Crystal	Space group	Case	Theory	Remark	Result
ZrSc3Mn3Si2O15	No. 4	-	ML-r2SCAN+U and HSE06	-	ε(0) 15.3
a-La0.49Hf0.41Ta0.1O1.8	-	-	ML-r2SCAN+rVV10	a learned potential made the glass	density (d) 7.66 g cm⁻³
C6H8KNO4	No. 15	v_O	ML-r2SCAN with HSE06 band edges	further charges may be stable	(0/+) donor level above the valence band 1.35 eV
H-terminated diamond(001) with a PtGe overlayer	-	-	ML-r²SCAN	-	specific interfacial energy 1.32 J/m^2
Cs3KBi2O5	No. 8	-	ML-HSE	-	optical dielectric constant 3.17
Li3Nb3Ti4B20	No. 71	-	ML-r²SCAN	-	B_0 231 GPa
Ti4InC2S	No. 187	(20-23)-oriented surface	ML-r²SCAN	-	E_surf 1.96 J/m^2
Sr2LaGaTe5	No. 36	(010)-oriented surface, from the bulk band edges	ML-HSE	-	valence band maximum below the vacuum level 5.84 eV